Output of a DFT surrogate for real and hypothetical materials (not calculations):

At the ML-r2SCAN with HSE06 band edges level, an O-on-Ge antisite defect (OGe) in Ca3GeO (space group Imma) (remark: further charges may be stable) shows a (+/0) thermodynamic transition level above the valence band edge of 0.3 eV.